Estimates, from a fitted model

Exercise 4. Use the fact that the ML-estimated elastic constant C11 of potassium tin fluoride (K3SnF5) is 40.7 GPa.